Predictions of a model fitted to DFT for known or invented materials:

At the ML-r²SCAN level, a-Sc23.6Ga10.8Mg7O58.6 (remark: a learned potential made the glass) shows a formation energy of -3.08 eV/atom.